Neural-network predictions for known or invented materials (not calculations).

crystal  symmetry  system  functional  remark  (1+/0) donor level above the valence band [eV]
Cu2CdGeTe4  I-42m  interstitial H  ML-DFT-HSE06  further charges may be stable  0.59
GeSe2  P2_1/c  Sb atom occupying a Ge lattice site  ML-DFT-HSE06  further charges may be stable  1.19
HfZr3O8  P1  I atom occupying an O lattice site  ML-DFT-HSE06  further charges may be stable  4.65
SrB2O4  Pbcn  Sm on Sr's site  ML-r²SCAN with HSE06 band edges  further charges may be stable; 4f levels left out  5.57
alpha-La2WO6  -  interstitial Cu atom  ML-r²SCAN with HSE06 band edges  further charges may be stable  3.56
Mg2HfO4  C2/m  Nb atom occupying a Hf lattice site  ML-DD-RSH-CAM  further charges may be stable  4.32
CaIn2O4  Fd-3m  Tb atom occupying a Ca lattice site  ML-r²SCAN with HSE06 band edges  further charges may be stable; 4f levels left out  3.55
Ga2RuO5  C2/m  missing O atom  ML-DFT-HSE06  further charges may be stable  1.15